TaN (10-10) (P-62m)/orthorhombic ThS2 (100) contact by ML-r²SCAN+rVV10 with HSE06 band edges (remark: this method failed a lab check) -> Schottky barrier height for electrons -0.09 eV
body-centered tetragonal In (101)/4H SiC (0001)A contact by ML-r²SCAN+rVV10 with HSE06 band edges (remark: this method failed a lab check) -> Schottky barrier height for electrons 1.63 eV
I4/mmm In(110) on I41/amd In2S3(001) by ML-r²SCAN+rVV10 with HSE06 band edges (remark: this method failed a lab check) -> Schottky barrier height for electrons -0.03 eV
α-Ta (110)/tetragonal TeO2 (100) contact by ML-r²SCAN+rVV10 with HSE06 band edges (remark: this method failed a lab check) -> Schottky barrier height for electrons 1.63 eV
hexagonal LaZn5 (10-10)/tetragonal Cu2CdSiTe4 (001) contact by ML-r²SCAN+rVV10 with HSE06 band edges (remark: this method failed a lab check) -> Schottky barrier height for electrons 0.59 eV
orthorhombic Pd2B (101)/delafossite CuCrO2 (11-20) contact by ML-r²SCAN+rVV10 with HSE06 band edges (remark: this method failed a lab check) -> Schottky barrier height for electrons 2.06 eV
C49 ZrSi2 (001)/orthorhombic AlGaN2 (100) [wurtzite (11-20)] contact by ML-r²SCAN+rVV10 with HSE06 band edges (remark: this method failed a lab check) -> Schottky barrier height for electrons 1.56 eV
Pnma Co2Si(001) on P4/nmm BaZrN2(001) by ML-r²SCAN+rVV10 with HSE06 band edges (remark: this method failed a lab check) -> Schottky barrier height for electrons 0.48 eV